{"compound": "Y₃Al₃Ge₅Pt₄Rh₂", "space_group": "P3m1, no. 156", "method": "ML-r²SCAN", "average elastic wave velocity v_m [km s⁻¹]": 2.70}
{"compound": "MgMoAs", "space_group": "P6̄2m, no. 189", "method": "ML-r²SCAN", "average elastic wave velocity v_m [km s⁻¹]": 3.37}
{"compound": "Ga₃NbZn₄", "space_group": "P4/mmm, no. 123", "method": "ML-r²SCAN", "average elastic wave velocity v_m [km s⁻¹]": 2.96}
{"compound": "Ca₂PtSn₂", "space_group": "C2/m, no. 12", "method": "ML-r²SCAN", "average elastic wave velocity v_m [km s⁻¹]": 2.39}
{"compound": "CdAlF₅", "space_group": "P1̄, no. 2", "method": "ML-r²SCAN", "average elastic wave velocity v_m [km s⁻¹]": 3.09}
{"compound": "Mg₆IrAu", "space_group": "Pm3̄, no. 200", "method": "ML-r²SCAN", "average elastic wave velocity v_m [km s⁻¹]": 2.51}
{"compound": "ScReSi₂", "space_group": "Pnma, no. 62", "method": "ML-r²SCAN", "average elastic wave velocity v_m [km s⁻¹]": 4.03}
{"compound": "Y₃RuCa₂", "space_group": "P4/mmm, no. 123", "method": "ML-r²SCAN", "average elastic wave velocity v_m [km s⁻¹]": 2.55}
{"compound": "TiMgAl", "space_group": "Imma, no. 74", "method": "ML-r²SCAN", "average elastic wave velocity v_m [km s⁻¹]": 5.16}
{"compound": "YCo3Ge3", "space_group": "Imm2", "method": "ML-r²SCAN", "average elastic wave velocity v_m [km s⁻¹]": 3.62}
{"compound": "HfZr₂IrAu₂In₃", "space_group": "Amm2, no. 38", "method": "ML-r²SCAN", "average elastic wave velocity v_m [km s⁻¹]": 2.40}
{"compound": "Sr₂AuIn₇", "space_group": "P4̄m2, no. 115", "method": "ML-r²SCAN", "average elastic wave velocity v_m [km s⁻¹]": 1.60}
{"compound": "Zr₅PtGa₂", "space_group": "I4/mcm, no. 140", "method": "ML-r²SCAN", "average elastic wave velocity v_m [km s⁻¹]": 2.55}
{"compound": "Ti₂PdPt₃Ge₄", "space_group": "P4̄m2, no. 115", "method": "ML-r²SCAN", "average elastic wave velocity v_m [km s⁻¹]": 2.12}
{"compound": "LaYSeS", "space_group": "R3m, no. 160", "method": "ML-r²SCAN+rVV10", "average elastic wave velocity v_m [km s⁻¹]": 3.06}
{"compound": "CuZnTe₂", "space_group": "I4̄2d, no. 122", "method": "ML-r²SCAN+rVV10", "average elastic wave velocity v_m [km s⁻¹]": 1.51}